Estimated by a model fitted to DFT

Within ML-predicted r2SCAN+rVV10, P42/mnm IrO2(110) on I-42m Cu2CdGeTe4(001) (remark: this method failed a lab check: work of separation) is found to have a work of separation of 1.07 J m-2. Within ML-predicted r2SCAN+rVV10, hexagonal Ti2GaC (10-10)/cubic KCl (110) (remark: this method failed a lab check: work of separation) is found to have a work of separation of 0.45 J m-2. Within ML-predicted r2SCAN+rVV10, β-TeO3 (01-12)/rhombohedral MgCN2 (01-12) is found to have a work of separation of 1.29 J m-2. cubic ScAs (100)/tetragonal AlGaAs2 (100) [zincblende (110)] was studied in ML-predicted r2SCAN+rVV10 (remark: this method failed a lab check: work of separation), where its work of separation equals 1.05 J m-2. Within ML-predicted r2SCAN+rVV10, face-centered cubic Pb (111)/CsCl-type HoRh (111) is found to have a work of separation of 2.18 J m-2. Within ML-predicted r2SCAN+rVV10, trigonal Sb2Te (0001)/tetragonal TiAlN2 (001) [rock salt (100)] is found to have a work of separation of 1.01 J m-2. B1 ErAs (100)/tetragonal AlGaAs2 (100) [zincblende (110)] was studied in ML-predicted r2SCAN+rVV10 (remark: this method failed a lab check: work of separation), where its work of separation equals 0.84 J m-2. P63/mmc Tm(0001) on P63/mmc NiSb(10-10) was studied in ML-predicted r2SCAN+rVV10, where its work of separation equals 2.92 J m-2. Imma NiFe2O4(100) [spinel (110)] on Immm RbO(001) was studied in ML-predicted r2SCAN+rVV10, where its work of separation equals 0.7 J m-2. rhombohedral Bi (01-12)/orthorhombic ScGe (111) was studied in ML-predicted r2SCAN+rVV10, where its work of separation equals 0.96 J m-2. Within ML-predicted r2SCAN+rVV10, fcc Cu (111)/orthorhombic ScSi (010) is found to have a work of separation of 2.5 J m-2. Within ML-predicted r2SCAN+rVV10, tetragonal InBi (102)/hexagonal Hf3Al3C5 (0001) is found to have a work of separation of 1.54 J m-2. Within ML-predicted r2SCAN+rVV10, Fm-3m Ag(110) on I4/mmm VNi3(101) is found to have a work of separation of 3.48 J m-2. Within ML-predicted r2SCAN+rVV10, monoclinic Ir4Si5 (10-1)/hexagonal C (0001) is found to have a work of separation of 0.39 J m-2. orthorhombic ScGe (010)/hexagonal Co (0001) was studied in ML-predicted r2SCAN+rVV10, where its work of separation equals 2.74 J m-2. a Bi (0001)/LiTaO3 (11−20) (lithium niobate type) stack was studied in ML-predicted r2SCAN+rVV10 (remark: this method failed a lab check: a work of adhesion's change between two substrates), where its work of separation equals 0.34 J m-2.